Predictions of a model fitted to DFT for known or invented materials (not first-principles results)

## Y2AgAl (space group Fm-3m)
ML-r2SCAN meta-GGA results
formation energy: -0.39 eV/atom